Machine-learning estimates, not calculations

When the interstitial Br atom in the -1 charge state in Y3Al5O12 in Ia-3d (garnet) is calculated with ML-r2SCAN, the migration barrier is 1.06 eV.
When one B atom in place of a host Zn atom with Be on the Zn sublattice as its nearest neighbour in zinc-blende ZnS in F-43m is calculated with estimated HSE06 (remark: shallow levels aren't counted), the thermodynamic charge transition level (+1/-1) from the valence band is 3.16 eV.
When Cr atom at an interstitial site with charge 0 in wurtzite GaN is calculated with ML-r2SCAN, the diffusion barrier is 1.68 eV.
We ran ML-estimated HSE06 on the F_O-Si_O pair in m-HfO2 and found that its association energy for F_O(+1) + Si_O(+4) → F_O–Si_O(+5) is -0.54 eV.
When the C_O-Li_Cu pair in cuprite (Cu2O) is calculated with estimated HSE06, the binding energy (positive if they attract) (Fermi level at the conduction band's bottom) is -0.45 eV.
When interstitial Hf diffusion in ZrO2 in P42/nmc (tetragonal, charge +2) is calculated with ML-estimated r2SCAN, the long-range migration barrier is 2.18 eV.
We ran surrogate HSE06 on interstitial Pd diffusion in AlAs in F-43m (zinc-blende, charge 0) and found that its migration barrier is 0.49 eV.
When a Ca atom occupying an Al site paired with substitutional Sc on the Al sublattice in wurtzite AlN in P63mc is calculated with surrogate HSE06, the association energy for Ca_Al(0) + Sc_Al(0) → Ca_Al–Sc_Al(0) is 0.01 eV.
We ran ML-HSE06 on a complex of Y substituting for Cd and a missing Cd atom in zinc-blende CdTe (remark: shallow levels aren't counted) and found that its energy of the +1/-1 transition below the conduction band bottom is 1.17 eV.
We ran ML-HSE06 on the nearest-neighbour pair of the N_Ge substitutional defect and the Mg_Ge substitutional defect in zinc-blende SiGe in F-43m (an ordered alloy) and found that its binding energy (positive if they attract) (Mg_Ge(-2) + N_Ge(+1) → Mg_Ge–N_Ge(-1)) is 1.23 eV.
We ran estimated HSE06 on Re replacing a Ga atom paired with a Be interstitial in monoclinic Ga2O3 and found that its pair binding energy for a Fermi level at the conduction band's bottom is 0.64 eV.
We ran ML-predicted HSE06 on the nearest-neighbour pair of W substituting for Hf and a single P atom replacing O in HfZrO4 in Pc (an ordered alloy) (remark: shallow levels aren't counted) and found that its transition level above valence band (+1/0) is 3.58 eV.
When Mg on Si's site next to Te on N's site in β-Si3N4 in P63/m is calculated with ML-predicted HSE06 (remark: shallow levels aren't counted), the +2/+1 level, VBM-referenced is 0.99 eV.
When a vacancy of B next to interstitial F in h-BN is calculated with ML-estimated HSE06, the binding energy with pair and constituents neutral is 4.67 eV.
When one Ga atom in place of a host O atom as a nearest neighbour of the Te-on-N substitution in orthorhombic Si2N2O is calculated with ML-estimated HSE06, the Fermi-level-dependent binding energy at the conduction band's bottom is -0.34 eV.
We ran estimated HSE06 on interstitial W atoms in the +1 charge state in YF3 in Pnma (orthorhombic) and found that its diffusion barrier is 1.59 eV.
When a Zn atom occupying an Y site beside substitutional O on the Y sublattice in C-type Y2O3 is calculated with ML-predicted HSE06 (remark: shallow levels aren't counted), the (+1/0) level measured from the valence band maximum is 1.21 eV.
When the Al_Ga-Ba_In complex in crystalline InGaZnO4, with Ga and Zn ordered in rows is calculated with surrogate HSE06 (remark: shallow levels aren't counted), the transition level above valence band (+1/0) is 0.48 eV.
When the first-neighbour pair formed by a single Mn atom replacing Al and C on the Al sublattice in α-Al2O3 is calculated with ML-estimated HSE06, the fixed-charge binding energy for C_Al(+1) + Mn_Al(+2) → C_Al–Mn_Al(+3) is 0.42 eV.
We ran ML-predicted HSE06 on a nearest-neighbor pair of an iron atom at an interstitial site and arsenic replacing a gallium atom in cubic GaAs and found that its binding energy (Fermi level at mid-gap) is 0.29 eV.
We ran ML-predicted HSE06 on the K_Mo-V_S complex in 2H-MoS2 and found that its complex binding energy for total charge -3 is 1.17 eV.
We ran ML-HSE06 on the C interstitial in the first coordination shell of Ni at an interstitial site in diamond cubic Si (remark: shallow levels aren't counted) and found that its position of the +1/0 level above the VBM is 0.18 eV.
When the -1 state of C_int in ZnSe (zinc-blende) is calculated with ML-predicted HSE06, the energy barrier for diffusion (excluding formation) is 1.03 eV.
When interstitial strontium diffusion in SnO2 in P42/mnm (rutile, charge +2) is calculated with ML-estimated HSE06, the migration barrier is 0.68 eV.